Estimates for ideal, clean interfaces

formula, method, remark, work of separation [J/m2]
cubic MgAl2O4(110) on perovskite LaRhO3(100), estimated r²SCAN+rVV10, -, 3.3
fcc Pd(100) on trigonal SrZn2P2(10-11), estimated r²SCAN+rVV10, this method failed a lab check: work of separation, 2.2
tetragonal TaO2(100) on cubic YMg(110), estimated r²SCAN+rVV10, -, 1.8
P63/mmc CrSb(10-10) on P4/mbm V3B2(100), estimated r²SCAN+rVV10, -, 3.7
hexagonal CdSe(11-20) on orthorhombic Ag2BaSnSe4(001), estimated r²SCAN+rVV10, -, 0.6
fluorite ThO2(111) on triclinic Bi4O7(010), estimated r²SCAN+rVV10, -, 0.4
hexagonal LaSeF(10-10) on rhombohedral RbTbSe2(10-11), estimated r²SCAN+rVV10, -, 0.6
cubic Laves phase YNi2(100) on TiSi2(010) [Cmcm], estimated r²SCAN+rVV10, -, 4.2
rhombohedral Sb(0001) on hexagonal BN(0001), estimated r²SCAN+rVV10, this method failed a lab check: work of separation, 0.3
Na(110)/Fe2P-structured Pd2Si(11−21), estimated r²SCAN+rVV10, "this method has passed no lab check, and failed one on pairs that react", 1.5
cubic PdCu3(110) on α-Li3N(10-10), estimated r²SCAN+rVV10, this method failed a lab check: work of separation, 1.9
Pm-3n Nb3Pt(110) on P4/nmm LaCuOSe(100), estimated r²SCAN+rVV10, this method failed a lab check: work of separation, 2.4